* Ca2LaIr (Amm2, no. 38): ML-PBEsol + SOC intrinsic resistivity at 300 K 60 micro-ohm cm
* HgMg2Te2Se (Cmc21), Li on Hg's site: ML-DD-RSH-CAM (remark: further charges may be stable) (1−/0) level relative to the valence band maximum 0.39 eV
* GaAs1−xSbx (x = 0.5)/In0.3125Al0.6875As0.375Sb0.625 heterostructure on InP(001): ML-HSE06 + SOC (remark: this method failed a lab check) Ev(GaAs0.5Sb0.5) - Ev(In0.3125Al0.6875As0.375Sb0.625) 0.03 eV
* Si2Se3(1-10) slab (P1, no. 1): ML-r2SCAN+rVV10 ionization potential (IP) 5.75 eV
* tetragonal Sr4As2O(101) grown on t-ZrO2(001): ML-r2SCAN+rVV10 with HSE06 band edges Ev(Sr4As2O) - Ev(ZrO2) 4.17 eV
* TlSbS2(010) slab (C2/c, no. 15), from the bulk band edges: ML-r2SCAN+rVV10 ionization potential (IP) 4.76 eV
* Sc5V6Ag4Ru15 (P-3m1, no. 164): ML-r2SCAN shear modulus μ 78 GPa
* BaDy3Y10Nb2Cu6 (P-42m): ML-r2SCAN bulk modulus B0 47.8 GPa
* InAlAs2–a-ScTaO4 interface: ML-r2SCAN with hybrid band edges (remark: a learned potential made the glass; this method failed a lab check) Ec(ScTaO4) - Ec(InAlAs2) 1.36 eV
* TbPS (Pnma, no. 62), Nb dopant on a Tb site: an ML model of the study of a defect (r2SCAN+rVV10, against HSE06's band edges) (remark: further charges may be stable) energy of formation of the defect with the Fermi energy at the gap centre, in the growth limit that favours it 1.54 eV
* amorphous Si0.07As0.18Sb0.12Se0.41S0.22: an ML model of a learned potential ρ_mass 3.86 g/cc
* amorphous Y0.8Al0.2O1.5 on GaAs: ML-r2SCAN with hybrid band edges (remark: a learned potential made the glass; this method failed a lab check) Ec(Y0.8Al0.2O1.5) - Ec(GaAs) 1.95 eV
* KVS3(100) slab (Pbcm, no. 57): ML-r2SCAN γ_surf 0.17 J/m2
* Ru(0001)–shcherbinaite-structured V2O5(001) interface: ML-r2SCAN+rVV10 with HSE06 band edges electron Schottky barrier 0.48 eV
* bilayer HfNI: ML-r2SCAN+rVV10 (remark: this method failed a lab check) work of separation 0.277 J/m2
* Ba3Ti6Be4Zn2O21 (Imm2, no. 44): ML-r2SCAN electron effective mass 2.9 m0